These calculated values have been blurred a little, so none is exact.

For the binding energy (> 0 is attractive) for neutral defects for a complex of a magnesium atom occupying a hafnium lattice site and an oxygen vacancy in ordered Hf0.5Zr0.5O2 (Pc, compositionally ordered alloy) (remark: the host may rearrange around Mg_Hf(0)), the approximate HSE06 value is 6.9 eV.
When Cd on Ga's site next to Mg on Ga's site in zinc-blende GaP (F-43m) is treated with approximate HSE06, the binding energy (> 0 is attractive) for neutral defects is about -0.46 eV.
Note on a complex of a phosphorus atom occupying a sulfur lattice site and a sulfur vacancy in 2H-MoS2 (P63/mmc): binding energy (> 0 is attractive) for neutral defects with approximate HSE06 is -0.04 eV.
Estimated binding energy (> 0 is attractive) for neutral defects for a complex of a substitutional gallium dopant and a substitutional nitrogen dopant in Si-I (approximate HSE06): 1.73 eV.
The approximate HSE06 prediction for the binding energy (> 0 is attractive) for neutral defects of Bi on Si's site next to Te on Si's site in diamond cubic Si (Fd-3m) is 0.90 eV.
